Neural-network predictions for known or invented materials (not first-principles results)

an ML model of a dielectric-dependent hybrid+SOC run on β-(AlₓGa₁₋ₓ)₂O₃ (x = 0.625)–β-Al₁.₂₅In₀.₂₅Ga₀.₅O₃ heterointerface (substrate: β-Ga₂O₃(001)) (remark: this method failed a lab check) finished: conduction band discontinuity ΔE_c (positive if higher in β-Al₁.₂₅In₀.₂₅Ga₀.₅O₃) = -0.4 eV
an ML model of a dielectric-dependent hybrid+SOC run on LaScO₃–YLuO₃ heterointerface (substrate: PbSnO₃(001)) (remark: this method failed a lab check) finished: conduction band discontinuity ΔE_c (positive if higher in YLuO₃) = 0.5 eV
an ML model of a dielectric-dependent hybrid+SOC run on β-AlInₓGa₁₋ₓO₃ (x = 0.25)–β-Al₁.₅In₀.₂₅Ga₀.₂₅O₃ heterointerface (substrate: β-Al₀.₅Ga₁.₅O₃(010)) (remark: this method failed a lab check) finished: conduction band discontinuity ΔE_c (positive if higher in β-Al₁.₅In₀.₂₅Ga₀.₂₅O₃) = 0.4 eV
an ML model of a dielectric-dependent hybrid+SOC run on BaₓPb₁₋ₓTiO₃ (x = 0.5)–BaₓSr₁₋ₓHfO₃ (x = 0.5) heterointerface (substrate: SrSnO₃(001)) (remark: this method failed a lab check) finished: conduction band discontinuity ΔE_c (positive if higher in Ba₀.₅Sr₀.₅HfO₃) = 2.2 eV
an ML model of a dielectric-dependent hybrid+SOC run on LaScO₃–PbHfₓGe₁₋ₓO₃ (x = 0.5) heterointerface (substrate: KTaO₃(001)) (remark: this method failed a lab check) finished: conduction band discontinuity ΔE_c (positive if higher in PbHf₀.₅Ge₀.₅O₃) = -2.4 eV
an ML model of a dielectric-dependent hybrid+SOC run on CaZrO₃–SrₓPb₁₋ₓTiO₃ (x = 0.5) heterointerface (substrate: CeScO₃(001)) (remark: this method failed a lab check) finished: conduction band discontinuity ΔE_c (positive if higher in Sr₀.₅Pb₀.₅TiO₃) = -2.0 eV
an ML model of a dielectric-dependent hybrid+SOC run on β-(AlₓIn₁₋ₓ)₂O₃ (x = 0.75)–β-Al₀.₇₅In₀.₅Ga₀.₇₅O₃ heterointerface (substrate: β-Al₀.₂₅In₀.₂₅Ga₁.₅O₃(010)) (remark: this method failed a lab check) finished: conduction band discontinuity ΔE_c (positive if higher in β-Al₀.₇₅In₀.₅Ga₀.₇₅O₃) = -0.8 eV
an ML model of a dielectric-dependent hybrid+SOC run on β-Al₀.₇₅In₀.₅Ga₀.₇₅O₃–β-(AlₓGa₁₋ₓ)₂O₃ (x = 0.75) heterointerface (substrate: β-Al₁.₂₅Ga₀.₇₅O₃(010)) (remark: this method failed a lab check) finished: conduction band discontinuity ΔE_c (positive if higher in β-Al₁.₅Ga₀.₅O₃) = 1.8 eV
an ML model of a dielectric-dependent hybrid+SOC run on Sr0.5Ca0.5Zr0.75Hf0.25O3/YSc0.5In0.5O3 on YScO3(001) (remark: this method failed a lab check) finished: conduction band discontinuity ΔE_c (positive if higher in YSc₀.₅In₀.₅O₃) = 1.0 eV
an ML model of a dielectric-dependent hybrid+SOC run on Ba₀.₅Pb₀.₅Hf₀.₅Ti₀.₅O₃–PbHfO₃ heterointerface (substrate: SrZrO₃(001)) (remark: this method failed a lab check) finished: conduction band discontinuity ΔE_c (positive if higher in PbHfO₃) = 0.1 eV
an ML model of a dielectric-dependent hybrid+SOC run on SrZrₓSn₁₋ₓO₃ (x = 0.25)–LaScO₃ heterointerface (substrate: PbZrO₃(001)) (remark: this method failed a lab check) finished: conduction band discontinuity ΔE_c (positive if higher in LaScO₃) = 1.5 eV
an ML model of a dielectric-dependent hybrid+SOC run on BaZrₓTi₁₋ₓO₃ (x = 0.75)–KNbO₃ heterointerface (substrate: SrHf₀.₅Ti₀.₅O₃(001)) (remark: this method failed a lab check) finished: conduction band discontinuity ΔE_c (positive if higher in KNbO₃) = -1.2 eV
an ML model of a dielectric-dependent hybrid+SOC run on SrZrO₃–LaAlₓSc₁₋ₓO₃ (x = 0.75) heterointerface (substrate: Ba₀.₅Pb₀.₅SnO₃(001)) (remark: this method failed a lab check) finished: conduction band discontinuity ΔE_c (positive if higher in LaAl₀.₇₅Sc₀.₂₅O₃) = 0.4 eV
an ML model of a dielectric-dependent hybrid+SOC run on LaAlₓY₁₋ₓO₃ (x = 0.75)–La₀.₅Y₀.₅Al₀.₂₅Sc₀.₇₅O₃ heterointerface (substrate: SrTiO₃(001)) (remark: this method failed a lab check) finished: conduction band discontinuity ΔE_c (positive if higher in La₀.₅Y₀.₅Al₀.₂₅Sc₀.₇₅O₃) = 0.2 eV
an ML model of a dielectric-dependent hybrid+SOC run on SrTiO₃–KTaₓNb₁₋ₓO₃ (x = 0.25) heterointerface (substrate: SrTiO₃(001)) (remark: this method failed a lab check) finished: conduction band discontinuity ΔE_c (positive if higher in KTa₀.₂₅Nb₀.₇₅O₃) = -0.7 eV
an ML model of a dielectric-dependent hybrid+SOC run on PbSnO₃–CaSnO₃ heterointerface (substrate: NdGaO₃(001)) (remark: this method failed a lab check) finished: conduction band discontinuity ΔE_c (positive if higher in CaSnO₃) = 0.8 eV